Surrogate-model predictions

According to ML-predicted r2SCAN+rVV10, TaSb2(20-1) [C2/m] deposited on Al4CO4(010) [Cmc2_1] (remark: this method failed a lab check: work of separation) has a work of separation of 0.69 J/m².
According to ML-predicted r2SCAN+rVV10, P4mm PbTiO3(210) on Pm-3m BaZrO3(100) has a work of separation of 1.79 J/m².
At the ML-predicted r2SCAN+rVV10 level, Ta2N(0001) [P-31m] deposited on Ti2GaC(0001) [P6_3/mmc] shows a work of separation of 6.31 J/m².
According to ML-predicted r2SCAN+rVV10, Zr(10-10) [P6_3/mmc] deposited on Sn(100) [I4_1/amd] has a work of separation of 2.82 J/m².
According to ML-predicted r2SCAN+rVV10, PdAs2(111) [Pa-3] deposited on InP(111)A [F-43m] (remark: this method failed a lab check: work of separation) has a work of separation of 1.75 J/m².
At the ML-predicted r2SCAN+rVV10 level, Mg(10-10) [P6_3/mmc] deposited on Ta5N6(0001) [P6_3/mcm] shows a work of separation of 2.09 J/m².
At the ML-predicted r2SCAN+rVV10 level, Ti6O(0001) [P-31c] deposited on TaRu(101) [P4/mmm] shows a work of separation of 4.65 J/m².
At the ML-predicted r2SCAN+rVV10 level, Fe(100) [Im-3m] deposited on Ta3B2(111) [P4/mbm] shows a work of separation of 4.39 J/m².
At the ML-predicted r2SCAN+rVV10 level, Y4C5(100) [Pbam] deposited on Bi2Se3(0001) [R-3m] (remark: this method failed a lab check: work of separation) shows a work of separation of 1.18 J/m².
According to ML-predicted r2SCAN+rVV10, Nb6C5(110) [C2/m] deposited on YbSi2(11-20) [P6/mmm] has a work of separation of 2.43 J/m².
At the ML-predicted r2SCAN+rVV10 level, MoB2(01-12) [R-3m] deposited on HfH2(112) [I4/mmm] shows a work of separation of 3.09 J/m².
At the ML-predicted r2SCAN+rVV10 level, RbLaO2(10-14) [R-3m] deposited on NaH(100) [Fm-3m] shows a work of separation of 0.36 J/m².
At the ML-predicted r2SCAN+rVV10 level, Zr2Se(010) [Pnnm] deposited on YOF(01-12) [R-3m] (remark: this method failed a lab check: work of separation) shows a work of separation of 1.54 J/m².
According to ML-predicted r2SCAN+rVV10, Er2O2Se(0001) [P-3m1] deposited on HfSe2(0001) [P-3m1] has a work of separation of 0.47 J/m².
At the ML-predicted r2SCAN+rVV10 level, Pnnm NiSb2(101) on Fm-3m NiSi2(111) shows a work of separation of 1.53 J/m².
At the ML-predicted r2SCAN+rVV10 level, Cmcm TiSi2(010) on I4/mcm Ta2Si(101) shows a work of separation of 3.95 J/m².